Formula  Symmetry  Method  Energy of the lowest plasmon mode [eV]
LaY3Al4Ag3  Cmcm  ML-r²SCAN  12.7
Te₄PdSn  C2/c  ML-r²SCAN  16.1
Nd₉TaTe₁₈Mo₂  Fmm2  ML-r2SCAN+rVV10  15.9
Ti₄Y₂B₃C  I4/mmm  ML-r²SCAN  16.1
Zn₁₀Ni₂Dy  Fmmm  ML-r²SCAN  12.9
Y2CuAl8  P4/mmm  ML-r²SCAN  15.1
GaPt₄Mg₂Ca  R3̄m  ML-r²SCAN  13.8
Hf₂CoS₄  R3̄m  ML-r²SCAN  20.2
Er₂Ti₆GeB₄Pt₃  P3̄m1  ML-r²SCAN  15.9
AlZnIrLa  R3m  ML-r²SCAN  13.0
Ca7Co8Pd16Au  R-3m  ML-r²SCAN  8.7
InNa₃N  Pm3̄m  ML-r²SCAN  5.9
RbCo₈  I4/mmm  ML-r²SCAN  9.7
Ta2V3Ir  P63/mmc  ML-r²SCAN  17.6
AlZn₆AgBa₂  C2/m  ML-r²SCAN  10.0
Pt3Ir2Al  P4/mmm  ML-r²SCAN  22.5